| compound | symmetry | system | functional | remark | result |
|---|---|---|---|---|---|
| orthorhombic Ba4InReO8 | Cmmm | - | ML-r2SCAN+D4 | - | predicted band gap 0.4 eV |
| amorphous SiO2/HfO2 with an oxide layer of 50% Gd and 50% Yb | - | - | ML-DFT-r2SCAN | a learned potential made the glass; this method failed a lab check; the HfO2 is largely crystalline | gate threshold voltage shift -0.37 V |
| rhombohedral La6SiGePd2Rh2 | R-3m | - | ML-DFT-r2SCAN | - | predicted band gap 0.0 eV |
| amorphous SiAsS (atomic ratio Si:As:S = 34:25:41) | - | - | ML-r2SCAN with HSE06's shift | a learned potential made the glass; this method failed a lab check | predicted Tauc bandgap Eg 2.2 eV |
| orthorhombic Lu2TiO5 | Cmcm | niobium replacing titanium | ML-DD-RSH-CAM | further charges may be stable | (1+/0) defect level above the top of the valence band 4.7 eV |
| orthorhombic In5Ga4Sb6Ir | Pmmm | neutral antimony vacancy defect, at the Sb-rich extreme | ML-DFT-r2SCAN | - | formation energy E_f 1.5 eV |
| Mg2TeSe | Cm | Fe on Te's site | ML-r2SCAN+rVV10 with HSE06 band edges | further charges may be stable | (0/1-) defect level above the top of the valence band 2.0 eV |
| MgCu23Al8 | Fm-3m | - | ML-DFT-r2SCAN | - | heat of formation -0.2 eV atom⁻¹ |
| trigonal CaAcPuO6 | P-31c | (10-10) face, from the bulk band edges | ML-DFT-HSE06 | - | E_vac − E_VBM 6.1 eV |
| amorphous SiO2/HfO2 with a dipole layer of Ta oxide (10.9×10¹⁴ cations/cm²) | - | - | ML-DFT-r2SCAN | a learned potential made the glass; this method failed a lab check; the HfO2 is largely crystalline | gate threshold voltage shift -0.22 V |
| amorphous W50Bi50 oxide | - | - | ML-r2SCAN+rVV10 | a learned potential made the glass | Young's modulus 40 GPa |
| monoclinic SnGe2O6 | C2/c | hydrogen interstitial defect | an ML model of the study of a defect (r2SCAN, against HSE06's band edges) | further charges may be stable | defect formation energy E_f (EF at midgap, most favorable chemical potentials) -0.5 eV |
| amorphous SiO2/HfO2 stack with an oxide layer whose cations are 75% scandium and 25% boron | - | - | ML-DFT-r2SCAN | a learned potential made the glass; this method failed a lab check; the HfO2 is largely crystalline | gate threshold voltage shift -0.13 V |
| rhombohedral Ba2Bi14Pt7Au3 | R-3m | - | ML-r2SCAN+rVV10 | - | predicted band gap 0.0 eV |
| monoclinic MnNiSi2 | Cm | (110) face | ML-DFT-r2SCAN | - | surface energy σ 1.6 J/m^2 |
| Co20Al3B7 | Fm-3m | - | ML-DFT-r2SCAN | - | bulk modulus B0 230 GPa |
| orthorhombic TlNa2CoSe4 | Ama2 | antisite sodium on the cobalt sublattice | ML-r2SCAN+rVV10 with HSE06 band edges | further charges may be stable | (0/1-) defect level above the top of the valence band 0.7 eV |
| double perovskite LiLa2TaO6 | - | - | ML-DFT-r2SCAN | - | isotopically pure average lattice thermal conductivity at 300 K (r2SCAN, BTE) 2.1 W/mK |
| monoclinic Cu2B2O3F2 | C2 | (010) face | ML-DFT-r2SCAN | - | surface energy σ 0.4 J/m^2 |
| monoclinic CsSbS6 | P2_1/c | - | ML-DD-r2SCANH with spin-orbit coupling | - | predicted band gap 3.2 eV |
| Mg (0001)/ML HfSe2 junction | - | - | ML-r2SCAN+rVV10 with HSE06 band edges | this method failed a lab check | φBn 0.2 eV |
| tetragonal YIn20Cu2Ag3S34 | P4/nmm | - | ML-r2SCANh | without LO-TO splitting | highest Γ-point phonon frequency 373 cm-1 |
| interface of Al0.875Ga0.125As0.5Sb0.5 with MgSTe (Te content 37.5%), coherently strained to (001)-oriented InP | - | - | ML-HSE06 + SOC | this method failed a lab check | conduction band step from Al0.875Ga0.125As0.5Sb0.5 to MgS0.625Te0.375 0.0 eV |
| RhZr24O47 | P1 | - | ML-DFT-r2SCAN | without LO-TO splitting | highest Γ-point phonon frequency 759 cm-1 |